Surrogate-model predictions

estimated HSE06 run on sapphire (Al2O3), chlorine interstitial next to substitutional phosphorus on the oxygen site (remark: shallow levels aren't counted) finished: transition level ε(-/2-) measured from the VBM = 5.19 eV
estimated HSE06 run on wurtzite GaN (P63mc), C on Ga's site next to P on Ga's site (remark: shallow levels aren't counted) finished: transition level ε(3+/+) measured from the VBM = 2.26 eV
surrogate HSE06 run on monoclinic HfO2 (#14), nickel interstitial next to substitutional copper on the hafnium site (remark: shallow levels aren't counted) finished: transition level ε(+/0) measured from the VBM = 1.77 eV
ML-HSE06 run on 4H-SiC, substitutional tellurium on the silicon site next to substitutional tin on the silicon site (remark: shallow levels aren't counted) finished: transition level ε(+/0) measured from the VBM = 2.31 eV
ML-predicted HSE06 run on monoclinic Ga2O3, substitutional tellurium on the oxygen site next to substitutional tantalum on the gallium site (remark: shallow levels aren't counted) finished: transition level ε(6+/4+) measured from the VBM = 0.45 eV